All results below come from a machine-learned surrogate that estimates what the named method would give; none is a calculation or measurement. Some random noise has been added.

With exchange and correlation described by ML-predicted HSE06, the binding energy (positive if they attract) (between neutral defects) for barium replacing aluminum adjacent to interstitial lithium in rhombohedral perovskite lanthanum aluminate is 4.7 eV.
ML-predicted HSE06 complex binding energy for neutral defects (energy released on pairing) for the S$_\text{O}$–Cd$_\text{Ge}$ center in α-quartz GeO$_2$: 2.9 eV.
[ML-predicted HSE06] The binding energy (positive if they attract) (between neutral defects) for a pair made of interstitial Hf and interstitial Fe (Hf<sub>i</sub>–Fe<sub>i</sub>) in wurtzite beryllia is 0.0 eV.
Property: Eb (> 0 is attractive) for neutral defects; system: a defect pair of interstitial scandium and arsenic-site antimony in CuAu-I ordered InGaAs₂ (chemically ordered alloy); ML-predicted HSE06 value: 0.32 eV.
For the Ru_Ga-Ag_Ga complex in GaN, we find the ML-predicted HSE06 E_bind (neutral pair from neutral constituents, energy cost of separating the pair) to be 1.1 eV.
Turning to the N_Se–Fe_i pair in 2H-tungsten diselenide, the ML-predicted HSE06 complex binding energy (positive if bound) for neutral pair from neutral constituents amounts to 1.9 eV.
Going by ML-predicted HSE06, the pairing energy for neutral defects (energy released on pairing) for C on O's site next to Ge on Y's site in cubic Y2O3 (Ia-3) should be about 4.82 eV.
Here the binding energy (positive if they attract) (between neutral defects) for the S–vacancy complex (S_{i}–V_{La}) in rhombohedral perovskite lanthanum aluminium oxide is given by ML-predicted HSE06 as 4.7 eV.
Our ML-predicted HSE06 estimate of the binding energy (positive if they attract) (between neutral defects) for the Zr_Si-S_i associate in β-silicon nitride is 0.8 eV.
The ML-predicted HSE06 result for the binding energy (positive if they attract) (between neutral defects) of Sb on As's site next to Ta on Ga's site in zinc-blende GaAs (F-43m) is 0.1 eV.
System: C on Ga's site next to Mn on Ga's site in β-Ga2O3 (C2/m); functional: ML-predicted HSE06; binding energy (positive if they attract) (between neutral defects): 0.4 eV.
For the Na-Sb pair (Na<sub>i</sub>–Sb<sub>O</sub>) in rutile stannic oxide (P4<sub>2</sub>/mnm, No. 136), the binding energy (positive if they attract) (between neutral defects) expected from ML-predicted HSE06 is 0.29 eV.
